ML-r2SCAN meta-GGA predicts that AlEu2O6Ti (P4/nmm) has a predicted bandgap energy of 0.00 eV.

ML-r²SCAN+D4 gives Al2Cu3InIr2RhTi3 (P-6m2) a predicted bandgap energy of 0.00 eV.

ML-r²SCAN+rVV10 gives GeHf3N (Cmcm) a predicted bandgap energy of 0.00 eV.

ML-r²SCAN+rVV10 gives HfPbS4 (Cmc2_1) a predicted bandgap energy of 0.95 eV.

ML-r2SCAN meta-GGA predicts that Ca3Pd2Zn2As4 (P-3m1) has a predicted bandgap energy of 0.00 eV.

ML-r2SCAN meta-GGA predicts that La3Rh4Sc7 (C2/m) has a predicted bandgap energy of 0.00 eV.

ML-r2SCAN meta-GGA gives Mg2Ag7Zn2 (Pmc21) a predicted bandgap energy of 0.00 eV.

ML-r²SCAN+rVV10 predicts that MgCdSe2 (P-4m2) has a predicted bandgap energy of 2.05 eV.